Learned estimates of DFT results (not simulated directly):

When triclinic Zr<sub>7</sub>Ga<sub>2</sub>Sn<sub>2</sub>O<sub>21</sub> [P-1, triclinic] is calculated with ML-r²SCAN shifted to the HSE06 gap, the direct absorption edge (α = 1 μm⁻¹) is 5.40 eV.
When orthorhombic Ga<sub>2</sub>MoO<sub>4</sub>(SeO<sub>3</sub>)<sub>2</sub> [Pnma, orthorhombic] is calculated with ML-r²SCAN shifted to the HSE06 gap, the index of refraction at 589 nm is 2.00.
We ran ML-DFT (r2SCAN) on tetragonal AgMgF<sub>4</sub> [I4/mcm, tetragonal] and found that its effective mass of holes in the a–b plane is 20.6 m₀.
When hexagonal Zr<sub>2</sub>Co<sub>3</sub>Bi [P6<sub>3</sub>/mmc, hexagonal] is calculated with ML-DFT (r2SCAN), the largest site-resolved magnetic moment is 1.86 Bohr magnetons.
When the (001) orthorhombic ScAl<sub>2</sub> surface [Imma, orthorhombic] is calculated with ML-DFT (r2SCAN), the tensile surface stress τ averaged over in-plane directions is 1.00 N/m.
When monoclinic sodium tellurite [P2<sub>1</sub>/c, monoclinic] is calculated with ML-r²SCAN + SOC, the r2SCAN band gap with spin-orbit coupling is 3.55 eV.
When monoclinic PuU<sub>2</sub>Zn<sub>5</sub>SeS<sub>4</sub>O<sub>6</sub> [C2/m, monoclinic] is calculated with ML-DFT (r2SCAN), the atomisation energy per atom is 4.77 eV/atom.
We ran ML-DFT (r2SCAN) on tetragonal RhNi<sub>4</sub>Zn<sub>3</sub> [P4/mmm, tetragonal] and found that its logarithmic volume derivative of the magnetic moment is 1.60.
When monoclinic Mg<sub>2</sub>Zn<sub>8</sub>Sn<sub>13</sub>O<sub>36</sub> [P2<sub>1</sub>/c, monoclinic] is calculated with ML-r²SCAN + SOC, the valence-band spin-splitting coefficient α is 0.0000 eV Å.
When monoclinic LaYTe<sub>7</sub>As<sub>3</sub>Au<sub>2</sub> [Cm, monoclinic] is calculated with ML-r²SCAN+rVV10, the vibrational free energy at 600 K is -241 meV/atom.
When orthorhombic BeRu<sub>3</sub>P<sub>2</sub> [Ibam, orthorhombic] is calculated with ML-DFT (r2SCAN), the hyperbolic bandwidth is 0.000 eV.
We ran ML-r²SCAN+rVV10 with HSE06 band edges on Pt at the Cu position in monoclinic BiCuO<sub>2</sub> [P2<sub>1</sub>/m, monoclinic] (growth conditions most conducive to defect formation) (remark: further charges may be stable) and found that its E<sub>f</sub>(q = +1, E<sub>F</sub> = E<sub>VBM</sub>) is 0.84 eV.
We ran ML-r²SCAN with HSE06's shift on amorphous Al47Hf36Si17 oxynitride with 32% N (remark: a learned potential made the glass; this method failed a lab check) and found that its index of refraction at 633 nm is 2.005.
We ran ML-DFT (r2SCAN) on MgAlFe6Co3 [Pm-3] and found that its cohesive energy with SOC is 4.31 eV/atom.
When tetragonal BaAu<sub>4</sub>C<sub>4</sub> [P4<sub>2</sub>/n, tetragonal] is calculated with ML-DFT (r2SCAN), the magnetization M is 0.000 Bohr magnetons per atom.
We ran ML-r²SCAN with HSE06 band edges on F at the Se position in monoclinic SrTeSe<sub>4</sub> [P2/c, monoclinic] (growth conditions most conducive to defect formation) (remark: further charges may be stable) and found that its E<sub>f</sub>(q = +1, E<sub>F</sub> = E<sub>VBM</sub>) is 1.15 eV.
We ran ML-r²SCAN + SOC on cubic YGaO<sub>3</sub> [Pm-3m, cubic] and found that its r2SCAN band gap with spin-orbit coupling is 3.44 eV.
We ran ML-DFT (r2SCAN) on monoclinic GeMn<sub>2</sub>O<sub>6</sub> [Cc, monoclinic] and found that its linear birefringence is 0.413.
We ran ML-DFT (r2SCAN) on orthorhombic YHfPt<sub>4</sub>Si<sub>2</sub> [Amm2, orthorhombic] and found that its ρ<sub>0λ</sub> along the best axis is 16.8 ×10⁻¹⁶ Ω m².
We ran ML-r²SCAN+U shifted to the HSE06 gap on orthorhombic RbMgP<sub>3</sub>O<sub>9</sub> [Pcca, orthorhombic] and found that its direct absorption edge (α = 10 μm⁻¹) is 9.11 eV.
When Au6Zn2Ga [C2/m] is calculated with ML-DFT (r2SCAN), the second-order elastic constant C<sub>66</sub> is 29.4 GPa.
We ran ML-DFT (r2SCAN) on orthorhombic Zr<sub>9</sub>Nb<sub>3</sub>W<sub>4</sub>N<sub>14</sub> [Cmmm, orthorhombic] and found that its second-order elastic constant C<sub>12</sub> is 160 GPa.
We ran ML-r²SCAN+rVV10 on Mg3HgS4 [Pmn21] and found that its frequency of the highest longitudinal optical (LO) mode at the Γ point is 411 cm^-1.
We ran ML-r²SCAN+rVV10 on a-Si–P–Na–Al–O (20.9 at.% Si, 7.1 at.% P, 6 at.% Na, 1.4 at.% Al and 64.6 at.% O) (remark: a learned potential made the glass) and found that its avg. CN of cations is 4.22.
When rhombohedral C<sub>8</sub>H<sub>9</sub>NO<sub>3</sub> [R-3, rhombohedral] is calculated with ML-r²SCAN+rVV10 shifted to the HSE06 gap, the optical anisotropy Δn in the long-wavelength limit is 0.28.
We ran ML-r²SCAN+rVV10 on cubic Mg<sub>3</sub>MnTe<sub>4</sub> [P-43m, cubic] and found that its Debye temperature from the first moment of the phonon density of states is 291 K.
We ran ML-r²SCAN + SOC on Na3InAs2 [Ibam] and found that its valence-band spin-splitting coefficient α is 0.0000 eV Å.
We ran ML-DFT (r2SCAN) on MoRuRhPt [Pmmm] and found that its optical absorption per unit volume of a small spherical particle in water between 700 and 1350 nm is 2.26 μm²/μm³.
When the MgRh/Ga<sub>2</sub>AsP(001) contact is calculated with ML-r²SCAN with HSE06 band edges (remark: this method failed a lab check), the barrier height Φ<sub>Bp</sub> is 0.72 eV.
We ran ML-r²SCAN+rVV10 on Ca2BiF [P21/c] and found that its vibrational energy at 0 K is 30.9 meV/atom.
We ran ML-DFT (r2SCAN) on trigonal Ca<sub>4</sub>Ga<sub>7</sub>Ni<sub>6</sub>GeRh<sub>2</sub> [P3m1, trigonal] and found that its imaginary part of the interband dielectric function at 3 eV is 7.9.
We ran ML-DFT (r2SCAN) on orthorhombic V<sub>9</sub>Cr<sub>4</sub>Ir<sub>9</sub>Rh<sub>2</sub> [Amm2, orthorhombic] and found that its estimated band-gap energy (incl. SOC) is 0.00 eV.